## Ca6SnO8 (Fm-3m)
ML-r2SCAN results
bulk modulus K: 107 GPa

## H₄RbY (P4/mmm, #123)
ML-r2SCAN results
bulk modulus K: 34.8 GPa

## Ga2Se2S (Cc)
ML-r2SCAN results
bulk modulus K: 34.2 GPa

## AgAlS (C2/m, #12)
ML-r2SCAN+rVV10 results
bulk modulus K: 47.0 GPa

## CoMgPdSn (F-43m, #216)
ML-r2SCAN results
bulk modulus K: 118 GPa

## CrInMo₂O₈ (P-3m1, #164)
ML-r2SCAN+U results
bulk modulus K: 48.3 GPa

## Al₂Si₄Tc₃ (C2, #5)
ML-r2SCAN results
bulk modulus K: 214 GPa

## GaPdPrPt₇Ta₂ (Pnma, #62)
ML-r2SCAN results
bulk modulus K: 201 GPa